Estimates, from a fitted model

# ML-estimated highest Γ-point phonon frequency [cm^-1]; ML-estimated thermal conductivity κ [W/(m K)]; ML-estimated elastic modulus E [GPa]
Hg₃Na₁₃P₇Sn | 331, 1.1, 35
OSiV (P4/nmm, no. 129) | 583, 10, 270
GdMn₇O₁₂ | 644, 3.9, 180
Ce0.2Nd0.8GaSb2 | 197, 5.2, 80
K6CdCl8 | 214, 1.3, 24
F₄Li₂Zn (P2₁/c, no. 14) | 586, 2.7, 70
LiBH8O7 | 3630, 1.4, 36
YGaTeO6 | 729, 6.5, 190
Hg0.97Zn0.03Te | 145, 1.3, 38
Ag₃PSe₃ | 383, 0.31, 22
AgMnF3 | 431, 1.7, 59
Ba₁.₁Eu₀.₀₀₁Cl₀.₈₉₉I | 160, 0.9, 32
CeGe₆Pd₃Rb₃ | 300, 8, 56
Rb₂Pt₀.₉₂Ni₀.₀₈C₂ | 1897, 2.0, 43
HMnS₂ | 1755, 3.2, 48
GaAsSe3 | 314, 1.3, 37
As₀.₇₈P₀.₂₂ | 373, 4.3, 58
dioxygen difluoride | 1323, 2.3, 11
LaO₁₂Zn₇ | 733, 3.1, 130
AsCCsSe | 1405, 1.1, 14
ScInO3 | 644, 14, 200
As4N6O | 1161, 7.2, 69
Sc₀.₄Ta₀.₆N | 646, 38, 470